A fitted model's guesses for materials that may not exist (not simulated directly)

A-type Nd2O3(0001) on top of tetragonal TeO2(101) by ML-r2SCAN+rVV10 with HSE06 band edges (remark: 4f levels left out) => valence band offset (Nd2O3 relative to TeO2) 0.11 eV
orthorhombic FeP2(010) on top of orthorhombic BaAu2P4(001) by ML-r2SCAN+rVV10 with HSE06 band edges => valence band offset (FeP2 relative to BaAu2P4) -0.89 eV
tetragonal CdZnTe2(001) [zincblende (100)] on top of marcasite-type OsSb2(110) by ML-r2SCAN+rVV10 with HSE06 band edges => valence band offset (CdZnTe2 relative to OsSb2) 0.15 eV
monoclinic MgWO4(110) on top of hexagonal AlN(10-10) by ML-r2SCAN+rVV10 with HSE06 band edges => valence band offset (MgWO4 relative to AlN) -1.95 eV
cubic ZnSe(110) on top of α-Nd2S3(100) by ML-r2SCAN+rVV10 with HSE06 band edges (remark: 4f levels left out) => valence band offset (ZnSe relative to Nd2S3) 0.48 eV
Pa-3 SrN2O6(110) on Pm-3m BaSnO3(100), fit 2 by ML-r2SCAN+rVV10 with HSE06 band edges => valence band offset (SrN2O6 relative to BaSnO3) -1.70 eV
I4/mmm Sr2ZnN2(001) on Fd-3m Ge(110), fit 4 by ML-r2SCAN+rVV10 with HSE06 band edges => valence band offset (Sr2ZnN2 relative to Ge) -0.43 eV
orthorhombic La2TiO5(001) on top of HfSnO4(112) [I4_1/a] by ML-r2SCAN+rVV10 with HSE06 band edges => valence band offset (La2TiO5 relative to HfSnO4) 0.31 eV
cubic SrCl2(111) on top of cubic CsAu(110) by ML-r2SCAN+rVV10 with HSE06 band edges => valence band offset (SrCl2 relative to CsAu) -3.80 eV
rhombohedral InF3(10-14) on top of orthorhombic BaMgF4(010) by ML-r2SCAN+rVV10 with HSE06 band edges => valence band offset (InF3 relative to BaMgF4) -0.34 eV
cubic AlAs(110) on top of monoclinic YTaO4(11-1) by ML-r2SCAN+rVV10 with HSE06 band edges => valence band offset (AlAs relative to YTaO4) 3.56 eV
R-3 CaSnF6(01-12) on F-43m ZnTe(110) by ML-r2SCAN+rVV10 with HSE06 band edges => valence band offset (CaSnF6 relative to ZnTe) -6.22 eV
orthorhombic RbO(001) on top of rhombohedral RbLaS2(10-14) by ML-r2SCAN+rVV10 with HSE06 band edges => valence band offset (RbO relative to RbLaS2) 2.37 eV
c-BN(110) on top of cubic SnTe(110), coincidence cell 2 by ML-r2SCAN+rVV10 with HSE06 band edges => valence band offset (BN relative to SnTe) -3.42 eV
tetragonal LaOCl(001) on top of antifluorite Na2Te(110) by ML-r2SCAN+rVV10 with HSE06 band edges => valence band offset (LaOCl relative to Na2Te) -2.52 eV
cubic CdS(110) on top of rhombohedral NaInS2(10-14) by ML-r2SCAN+rVV10 with HSE06 band edges => valence band offset (CdS relative to NaInS2) 0.45 eV